a-Sn$_{0.77}$In$_{0.14}$Zr$_{0.09}$O$_{1.93}$
functional: ML-r2SCAN with HSE06's shift
remark: a learned potential made the glass; this method failed a lab check
estimated Tauc bandgap E$_g$: 2.5 eV

a-Si$_{0.58}$Al$_{0.37}$Ca$_{0.05}$O$_{1.76}$
functional: ML-r2SCAN with HSE06's shift
remark: a learned potential made the glass; this method failed a lab check
estimated Tauc bandgap E$_g$: 6.6 eV

amorphous Zr50Ti27Hf23 oxide
functional: ML-r2SCAN with HSE06's shift
remark: a learned potential made the glass; this method failed a lab check
estimated Tauc bandgap E$_g$: 4.4 eV

a-Se$_{0.47}$Ge$_{0.28}$S$_{0.25}$
functional: ML-r2SCAN with HSE06's shift
remark: a learned potential made the glass; this method failed a lab check
estimated Tauc bandgap E$_g$: 1.9 eV

amorphous tungsten indium oxide (In/(W+In) = 0.06)
functional: ML-r2SCAN with HSE06's shift
remark: a learned potential made the glass; this method failed a lab check
estimated Tauc bandgap E$_g$: 4.0 eV

a-Zr$_{0.35}$Al$_{0.26}$Si$_{0.21}$Hf$_{0.18}$O$_{1.87}$
functional: ML-r2SCAN with HSE06's shift
remark: a learned potential made the glass; this method failed a lab check
estimated Tauc bandgap E$_g$: 5.5 eV

a-Al$_{0.89}$Zn$_{0.11}$O$_{1.45}$
functional: ML-r2SCAN with HSE06's shift
remark: a learned potential made the glass; this method failed a lab check
estimated Tauc bandgap E$_g$: 4.9 eV

amorphous hafnium silicon oxynitride (Hf$_{0.93}$Si$_{0.07}$O$_{1.556}$N$_{0.296}$)
functional: ML-r2SCAN with HSE06's shift
remark: a learned potential made the glass; this method failed a lab check
estimated Tauc bandgap E$_g$: 4.2 eV

amorphous Ta87Ga8Hf5 oxide
functional: ML-r2SCAN with HSE06's shift
remark: a learned potential made the glass; this method failed a lab check
estimated Tauc bandgap E$_g$: 4.7 eV

a-Se$_{0.92}$Si$_{0.08}$
functional: ML-r2SCAN with HSE06's shift
remark: a learned potential made the glass; this method failed a lab check
estimated Tauc bandgap E$_g$: 1.5 eV

amorphous Hf47Si38Ti15 oxide
functional: ML-r2SCAN with HSE06's shift
remark: a learned potential made the glass; this method failed a lab check
estimated Tauc bandgap E$_g$: 4.4 eV

a-Se$_{0.55}$S$_{0.36}$Ti$_{0.09}$
functional: ML-r2SCAN with HSE06's shift
remark: a learned potential made the glass; this method failed a lab check
estimated Tauc bandgap E$_g$: 1.5 eV

a-Hf$_{0.4}$Si$_{0.34}$Ti$_{0.26}$O$_x$
functional: ML-r2SCAN with HSE06's shift
remark: a learned potential made the glass; this method failed a lab check
estimated Tauc bandgap E$_g$: 4.4 eV

amorphous B90Ti10 oxide
functional: ML-r2SCAN with HSE06's shift
remark: a learned potential made the glass; this method failed a lab check
estimated Tauc bandgap E$_g$: 5.1 eV

amorphous lanthanum silicon oxynitride (La$_{0.92}$Si$_{0.08}$O$_{1.101}$N$_{0.293}$)
functional: ML-r2SCAN with HSE06's shift
remark: a learned potential made the glass; this method failed a lab check
estimated Tauc bandgap E$_g$: 3.2 eV

amorphous Ta54Si29Hf17 oxide
functional: ML-r2SCAN with HSE06's shift
remark: a learned potential made the glass; this method failed a lab check
estimated Tauc bandgap E$_g$: 5.0 eV

a-Te$_{0.51}$Si$_{0.3}$Ge$_{0.13}$Se$_{0.06}$
functional: ML-r2SCAN with HSE06's shift
remark: a learned potential made the glass; this method failed a lab check
estimated Tauc bandgap E$_g$: 1.0 eV

a-Ca$_{0.47}$Nb$_{0.32}$In$_{0.21}$O$_{1.59}$
functional: ML-r2SCAN with HSE06's shift
remark: a learned potential made the glass; this method failed a lab check
estimated Tauc bandgap E$_g$: 4.5 eV

a-S$_{0.73}$P$_{0.2}$Te$_{0.07}$
functional: ML-r2SCAN with HSE06's shift
remark: a learned potential made the glass; this method failed a lab check
estimated Tauc bandgap E$_g$: 2.0 eV

amorphous Si77Al19P4 oxide
functional: ML-r2SCAN with HSE06's shift
remark: a learned potential made the glass; this method failed a lab check
estimated Tauc bandgap E$_g$: 7.1 eV

a-Mg$_{0.79}$P$_{0.13}$Ge$_{0.08}$O$_{1.28}$
functional: ML-r2SCAN with HSE06's shift
remark: a learned potential made the glass; this method failed a lab check
estimated Tauc bandgap E$_g$: 4.7 eV

a-Sn$_{0.73}$Si$_{0.23}$Ba$_{0.04}$O$_{1.96}$
functional: ML-r2SCAN with HSE06's shift
remark: a learned potential made the glass; this method failed a lab check
estimated Tauc bandgap E$_g$: 2.8 eV

a-Sb$_{0.63}$Te$_{0.32}$S$_{0.05}$
functional: ML-r2SCAN with HSE06's shift
remark: a learned potential made the glass; this method failed a lab check
estimated Tauc bandgap E$_g$: 0.4 eV

a-Se$_{0.45}$Sb$_{0.39}$Al$_{0.16}$
functional: ML-r2SCAN with HSE06's shift
remark: a learned potential made the glass; this method failed a lab check
estimated Tauc bandgap E$_g$: 0.9 eV

a-Si$_{0.38}$Se$_{0.29}$Te$_{0.26}$Al$_{0.07}$
functional: ML-r2SCAN with HSE06's shift
remark: a learned potential made the glass; this method failed a lab check
estimated Tauc bandgap E$_g$: 1.7 eV

amorphous Hf92W8 oxide
functional: ML-r2SCAN with HSE06's shift
remark: a learned potential made the glass; this method failed a lab check
estimated Tauc bandgap E$_g$: 4.4 eV

amorphous Ge34In28S38
functional: ML-r2SCAN with HSE06's shift
remark: a learned potential made the glass; this method failed a lab check
estimated Tauc bandgap E$_g$: 0.5 eV

a-SnZrO$_x$ (Sn:Zr = 87:13)
functional: ML-r2SCAN with HSE06's shift
remark: a learned potential made the glass; this method failed a lab check
estimated Tauc bandgap E$_g$: 2.6 eV

amorphous Cu19In5Ga76
functional: ML-r2SCAN with HSE06's shift
remark: a learned potential made the glass; this method failed a lab check
estimated Tauc bandgap E$_g$: 1.4 eV

a-Y$_{0.61}$Al$_{0.3}$Ti$_{0.09}$O$_{1.54}$
functional: ML-r2SCAN with HSE06's shift
remark: a learned potential made the glass; this method failed a lab check
estimated Tauc bandgap E$_g$: 4.7 eV

amorphous Si56W25Ge12Mg7 oxide
functional: ML-r2SCAN with HSE06's shift
remark: a learned potential made the glass; this method failed a lab check
estimated Tauc bandgap E$_g$: 4.6 eV

amorphous Hf64Ta30Sr6 oxide
functional: ML-r2SCAN with HSE06's shift
remark: a learned potential made the glass; this method failed a lab check
estimated Tauc bandgap E$_g$: 5.0 eV